Estimates, from a fitted model

compound | ML-estimated polycrystalline shear modulus [GPa]
Mn2.43Fe0.47Ca0.12Al1.98Si2.94Ge0.06O12: 97
Ge7Ni16Ti6: 76
Mg2O: 49.2
Ba2CaGa2As4: 28.9
Zr2.64Ni2Sb0.36: 53
C18H4Ca12In: 29.7
Hf0.03Ti0.97B1.97: 261
Mg3Re6Si3As20: 71
Na5Mn3V2BiO15: 29.6
Mg2ZrO4 (Pnma, No. 62): 87
Ti3GaCO: 110